Crystal & Space group & Theory & Formation energy from the elements [eV/atom] \\
\hline
ZnPt₆Sc & P4/mmm & ML-r2SCAN meta-GGA & -0.75 \\
Er₄La₃S₈ & C2/m & ML-r2SCAN meta-GGA & -2.40 \\
Lu2WO6 & P321 & ML-r2SCAN meta-GGA & -3.25 \\
MnCo4Ru3O12 & I4/mmm & ML-r2SCAN meta-GGA & -1.27 \\